In2O3-ZnO-HfO2 glass (molar ratio 25:43.7:31.2) / ML-r2SCAN+rVV10 (remark: a learned potential made the glass) / Young's modulus 111 GPa
SiO2-Ta2O5 glass (molar ratio 72.6:27.4) / ML-r2SCAN meta-GGA (remark: a learned potential made the glass) / static dielectric constant 8.0
CoGa3 on InAlP2(001) / ML-r2SCAN with HSE06 band edges (remark: this method failed a lab check) / electron barrier 1.06 eV
cubic Si(100)/hexagonal InGaO3(0001) / ML-r2SCAN+rVV10 (remark: this method failed a lab check) / work of separation 2.09 J/m²
single-layer Bi2Te3/Ga(010) interface / ML-r2SCAN+rVV10 with HSE06 band edges (remark: this method failed a lab check) / electron barrier -0.73 eV
ordered Cs0.5Li0.5AcS2 (space group Cmcm), F on the S site / ML-r2SCAN+rVV10 with HSE06 band edges (remark: further charges may be stable) / transition level above valence band (0/-1) 3.37 eV
La8Zr7C6 (space group R-3m) / ML-r2SCAN, from the Fermi surface / mean plasma frequency 2.34 eV
cubic SrTiO3(110)/fcc Al(111) / ML-r2SCAN+rVV10 (remark: this method failed a lab check) / work of separation 1.47 J/m²
single-layer Bi2Se3/Co(0001) interface / ML-r2SCAN+rVV10 / unrelaxed work of separation 1.94 J/m²
Fe40Ti32Y20Ni8 glass / ML-r2SCAN meta-GGA (remark: a learned potential made the glass) / formation energy 0.06 eV/atom
silver metasilicate (space group Aem2), Si self-interstitial, at the chemical potential limit most favorable to the defect / ML-r2SCAN with HSE06 band edges (remark: further charges may be stable) / formation energy with Fermi level in mid gap 6.02 eV
Zr0.74Y0.26O1.01N0.57 glass / ML-r2SCAN+rVV10 (remark: a learned potential made the glass) / formation energy -2.95 eV/atom
bismuth metasilicate (space group Cmc2_1) / ML-r2SCAN meta-GGA / hole mass 1.80 m_e
(0 0 1)-oriented Fe5SiSb2 surface (space group I4/mcm) / ML-BEEF-vdW, on RPBE's structures / adsorption energy of Cl by BEEF-vdW -0.91 eV
RbNbTeO6 (space group Ima2), (001) surface / ML-r2SCAN meta-GGA / surface energy 1.06 J/m2
SrSiI2 (space group Pmma) / ML-HSE06+D3 / estimated band gap 0.73 eV
barium tungsten oxide (Ba2W3O10) (space group C2/m) / ML-r2SCAN+U and HSE06 / electronic permittivity 5.62
SnAg2BaTeS3 (space group Cmcm) / ML-r2SCAN+rVV10 (remark: without LO-TO splitting) / top optical phonon 351 cm-1
In0.3125Al0.6875As/Zn0.5625Cd0.1875Mg0.25S0.625Se0.375 on a (001) AlP substrate / ML-HSE06 with spin–orbit coupling (remark: this method failed a lab check) / electron barrier from the first layer into the second 0.02 eV
single-layer ZrNCl/Hf(0001) interface / ML-r2SCAN+rVV10 / unrelaxed work of separation 1.07 J/m²
intermetallic HfCa5Bi6 (space group C2/m) / ML-r2SCAN meta-GGA / plasma frequency 3.46 eV
(0 1 0)-oriented ordered Hf0.5Zr0.5Rh surface (space group Cmcm) / ML-BEEF-vdW, on RPBE's structures / adsorption energy of H by BEEF-vdW -0.52 eV
iron scandium oxide (FeSc3O6) (space group Pcca), neutral vacancy on the O sublattice, O-rich chemical potentials / ML-r2SCAN meta-GGA / defect formation energy 4.80 eV
two-layer Nb2MgS6 slab / ML-r2SCAN+rVV10 (remark: this method failed a lab check) / work of separation 0.303 J/m²